Estimated by a model fitted to DFT

formula	symmetry	system	method	result
ordered Hf0.5Zr0.5O2	No. 7	pair made of an In dopant on a Hf site and an Al dopant on a Hf site, an ordered alloy	surrogate HSE06	complex binding energy (> 0 is attractive) for (Al_{Hf}–In_{Hf})× formed from Al_{Hf}× + In_{Hf}× 1.3 eV
cubic diamond (carbon)	-	pair made of a substitutional Se atom and a substitutional Ge atom	surrogate HSE06	complex binding energy (> 0 is attractive) for Fermi level at the valence band maximum -1.09 eV
monoclinic zirconium(IV) oxide	No. 14	pair made of a W dopant on a Zr site and a Ta dopant on a Zr site	surrogate HSE06	complex binding energy (> 0 is attractive) for Fermi level in the middle of the gap -0.18 eV
wurtzite AlN	P63mc	Ge on Al's site next to Sn on Al's site	ML-estimated HSE06	complex binding energy (> 0 is attractive) for (Ge_{Al}–Sn_{Al})•• formed from Ge_{Al}• + Sn_{Al}• -0.55 eV
zincblende gallium monoarsenide	No. 216	pair made of a Sn dopant on a Ga site and a F dopant on an As site	ML-predicted HSE06	complex binding energy (> 0 is attractive) for Fermi level at the valence band maximum -0.6 eV
monoclinic hafnium(IV) oxide	-	pair made of an interstitial Mn atom and a Mg dopant on a Hf site	ML-predicted HSE06	complex binding energy (> 0 is attractive) for (Mg_{Hf}–Mn_{i})′′ formed from Mg_{Hf}′′ + Mn_{i}× 0.63 eV
4H-SiC	P63mc	Ge on C's site next to Te on Si's site	surrogate HSE06	complex binding energy (> 0 is attractive) for (Ge_{C}–Te_{Si})•• formed from Ge_{C}× + Te_{Si}•• 0.18 eV
InGaZnO4	P2/m	Lu on Ga's site next to Sr on In's site, an ordered alloy	ML-estimated HSE06	complex binding energy (> 0 is attractive) for Fermi level at the valence band maximum 0.04 eV